ZnSe(110) contacted by NbAu2
functional: ML-r2SCAN
interfacial energy γ: 1.18 J m-2

InGaP2(001) contacted by ScNi2Ga
functional: ML-r2SCAN
interfacial energy γ: -0.24 J m-2